Machine-learning estimates, not calculations

According to surrogate HSE06 hybrid DFT, Ga on O's site next to interstitial Fe in MgO (Fm-3m) has an E_bind (Ga_O (q = +1) + Fe_i (q = +2) ⇌ (Ga_O–Fe_i) (q = +3), energy cost of separating the pair) of 0.57 eV. According to estimated HSE06 hybrid DFT, the Si_Hf-Be_Hf complex in baddeleyite-type HfO2 has an E_bind (Be_Hf (q = 0) + Si_Hf (q = 0) ⇌ (Be_Hf–Si_Hf) (q = 0), energy cost of separating the pair) of 1.28 eV.